# ML estimates (not first-principles results)

With ML-DFT-r2SCAN, we obtain for Ca1 O6 Sb1 Ta1 (space group P312, #149) an electron Frohlich coupling of 2.63. With ML-DFT-r2SCAN, we obtain for Ba3 Na8 O8 Ra1 (space group I41/amd, #141) an electron Frohlich coupling of 3.02. Calculations on Hf2 N2 O5 Ti2 (space group I4cm, #108) with ML-DFT-r2SCAN yield an electron Frohlich coupling of 1.87. With ML-DFT-r2SCAN, we obtain for N2 P1 Pr1 (space group C2/c, #15) an electron Frohlich coupling of 1.32.